Neural-network predictions for possibly hypothetical materials (not first-principles results)

Sn2SeTe (I-42d, No. 122), temperature: 300 by ML-DFT-r2SCAN => isotope-pure κ_ph at T = 300 K, averaged over directions (BTE, r2SCAN) 0.97 W m-1 K-1
hafnium lanthanum iron oxide Hf3LaFe2O9 (P63/mmc, No. 194), calculated at 300 K by ML-r2SCAN+U => lattice thermal conductivity κ_pure of isotopically pure material 3.6 W m-1 K-1
cesium protactinium uranium oxide Cs3PaU2O9 (P-3m1, No. 164), calculated at 300 K by ML-DFT-r2SCAN => lattice thermal conductivity κ_pure of isotopically pure material 5.3 W m-1 K-1
gallium aluminum phosphide GaAlP2 (I-42d, No. 122), calculated at 300 K by ML-DFT-r2SCAN => lattice thermal conductivity κ_pure of isotopically pure material 48 W m-1 K-1
barium potassium manganese antimonide BaKMnSb (F-43m, No. 216), calculated at 300 K by ML-r2SCAN+rVV10 => lattice thermal conductivity κ_pure of isotopically pure material 1.20 W m-1 K-1
In5As3Se3 (Pmm2, No. 25), calculated at 300 K by ML-r2SCAN+rVV10 => lattice thermal conductivity κ_pure of isotopically pure material 3.4 W m-1 K-1
ZrTiCr2Te2O12 (P3), at 300 K by ML-r2SCAN+U => lattice thermal conductivity κ_pure of isotopically pure material 9.4 W m-1 K-1
NaCuPS4 (I4/mcm) by ML-DFT-r2SCAN => isotope-pure κ_ph at T = 300 K, averaged over directions (BTE, r2SCAN) 0.94 W m-1 K-1
FrCu3In6CTe13 (R3, No. 146), temperature: 300 by ML-r2SCAN+rVV10 => isotope-pure κ_ph at T = 300 K, averaged over directions (BTE, r2SCAN) 0.48 W m-1 K-1
Mg2SeO5 (Cmcm, No. 63), temperature: 300 by ML-DFT-r2SCAN => isotope-pure κ_ph at T = 300 K, averaged over directions (BTE, r2SCAN) 6.5 W m-1 K-1
KRuInH6 (P312), temperature: 300 by ML-DFT-r2SCAN => isotope-pure κ_ph at T = 300 K, averaged over directions (BTE, r2SCAN) 4.3 W m-1 K-1
Mg11Zn2Cu2SiS16 (Amm2, No. 38) by ML-r2SCAN+D4 => isotope-pure κ_ph at T = 300 K, averaged over directions (BTE, r2SCAN) 3.07 W m-1 K-1
AuAsS (Pnma, No. 62), temperature: 300 by ML-r2SCAN+rVV10 => isotope-pure κ_ph at T = 300 K, averaged over directions (BTE, r2SCAN) 9.4 W m-1 K-1
YPu3Ti3TeO14 (P1, No. 1) by ML-DFT-r2SCAN => isotope-pure κ_ph at T = 300 K, averaged over directions (BTE, r2SCAN) 2.60 W m-1 K-1
CsAu3SnSi2Te6 (P312), temperature: 300 by ML-r2SCAN+rVV10 => isotope-pure κ_ph at T = 300 K, averaged over directions (BTE, r2SCAN) 0.288 W m-1 K-1
ThSiS4 (I41/amd, No. 141), calculated at 300 K by ML-DFT-r2SCAN => lattice thermal conductivity κ_pure of isotopically pure material 5.7 W m-1 K-1
CuSn2HOF9 (P212121), at 300 K by ML-DFT-r2SCAN => lattice thermal conductivity κ_pure of isotopically pure material 1.53 W m-1 K-1
zinc titanium telluride Zn2TiTe4 (I-42m, No. 121) by ML-DFT-r2SCAN => isotope-pure κ_ph at T = 300 K, averaged over directions (BTE, r2SCAN) 3.6 W m-1 K-1
Hf4Sn2As4P2O21 (P-1, No. 2), calculated at 300 K by ML-DFT-r2SCAN => lattice thermal conductivity κ_pure of isotopically pure material 1.48 W m-1 K-1
sodium tin sulfide Na2SnS3 (Cmc21, No. 36) by ML-DFT-r2SCAN => isotope-pure κ_ph at T = 300 K, averaged over directions (BTE, r2SCAN) 1.44 W m-1 K-1
SRO (SrRuO3) (C2/m, No. 12), calculated at 300 K by ML-DFT-r2SCAN => lattice thermal conductivity κ_pure of isotopically pure material 10.5 W m-1 K-1
yttrium indium tungsten oxide YInWO6 (P2/c, No. 13), calculated at 300 K by ML-DFT-r2SCAN => lattice thermal conductivity κ_pure of isotopically pure material 5.2 W m-1 K-1
barium strontium zirconium oxide Ba2SrZr2O7 (I4/mmm, No. 139), temperature: 300 by ML-DFT-r2SCAN => isotope-pure κ_ph at T = 300 K, averaged over directions (BTE, r2SCAN) 2.32 W m-1 K-1
catangasite (Ca3Ga3TaSi2O14), calculated at 300 K by ML-DFT-r2SCAN => lattice thermal conductivity κ_pure of isotopically pure material 1.18 W m-1 K-1